Estimates for ideal, clean interfaces

Formula	Theory	Remark	Result
CuAl(001)/Gd2BiO2(001) interface	ML-r2SCAN+rVV10	-	work of interfacial separation 2.29 J/m2
P42/mnm CrO2(100) on Fm-3m CaTe(100)	ML-r2SCAN+rVV10	this method failed a lab check: work of separation	work of interfacial separation 1.3 J/m2
Mo(110) on top of MgF2(101)	ML-r2SCAN+rVV10	this method failed a lab check: a work of adhesion's change between two substrates	work of separation (WoS) 0.85 J/m2
K(110) on WSi2(101) (molybdenum disilicide structure)	ML-r2SCAN+rVV10	this method has passed no lab check, and failed one on pairs that react	work of separation (WoS) 1.29 J/m2
CdTe(111)B/PbI2(0001) interface	ML-r2SCAN+rVV10	-	work of interfacial separation 0.22 J/m2
SrGeO3(10-1)/CaSO4(010) interface	ML-r2SCAN+rVV10	-	work of interfacial separation 0.77 J/m2
Nb3Si2(110)/orthorhombic BaTiO3(010) interface	ML-r2SCAN+rVV10	this method failed a lab check: work of separation	work of interfacial separation 2.04 J/m2
Ce(001) on top of MoC(10−10)	ML-r2SCAN+rVV10	this method has passed no lab check, and failed one on pairs that react	work of separation (WoS) 4.19 J/m2
Ta5Ge3(101)/Pt2Ge(11-21) interface	ML-r2SCAN+rVV10	-	work of interfacial separation 3.57 J/m2
F-43m LiZnP(110) on I41/amd BaCu2O2(100)	ML-r2SCAN+rVV10	-	work of interfacial separation 1 J/m2
KF(100)/KNbO3(100) interface	ML-r2SCAN+rVV10	-	work of interfacial separation 0.3 J/m2
TaSi2(0001)/RbHoSe2(0001) interface	ML-r2SCAN+rVV10	this method failed a lab check: work of separation	work of interfacial separation 0.3 J/m2
Tm2O3(110)/cubic C(100) interface	ML-r2SCAN+rVV10	-	work of interfacial separation 2.12 J/m2
Ni(111) on top of TaSi2(11−21)	ML-r2SCAN+rVV10	this method has passed no lab check, and failed one on pairs that react	work of separation (WoS) 4.46 J/m2
ZrTe2(0001)/SrF2(111) interface	ML-r2SCAN+rVV10	this method failed a lab check: work of separation	work of interfacial separation 0.27 J/m2
P63/mmc Ru(0001) on Pnma BaI2(001)	ML-r2SCAN+rVV10	this method failed a lab check: work of separation	work of interfacial separation 0.78 J/m2
Pnma TiSi(001) on P-3m1 CaZn2As2(0001)	ML-r2SCAN+rVV10	this method failed a lab check: work of separation	work of interfacial separation 1.48 J/m2
ScAs(100)/ThOSe(001) interface	ML-r2SCAN+rVV10	this method failed a lab check: work of separation	work of interfacial separation 1.11 J/m2
Cu(111)/BaAu2P4(001) interface	ML-r2SCAN+rVV10	this method failed a lab check: work of separation	work of interfacial separation 2.14 J/m2
KCl(100)/SrCuAs(10-10) interface	ML-r2SCAN+rVV10	-	work of interfacial separation 0.56 J/m2
Zr(0001) on WO3(−101) (monoclinic tungsten trioxide structure)	ML-r2SCAN+rVV10	this method failed a lab check: a work of adhesion's change between two substrates	work of separation (WoS) 2.59 J/m2
ScPt3(111)/Ge(110) interface	ML-r2SCAN+rVV10	this method failed a lab check: work of separation	work of interfacial separation 2.88 J/m2
Pd4S(100)/BiO2(100) interface	ML-r2SCAN+rVV10	this method failed a lab check: work of separation	work of interfacial separation 1.71 J/m2
Al(100)/PtTe2(0001) interface	ML-r2SCAN+rVV10	-	work of interfacial separation 0.74 J/m2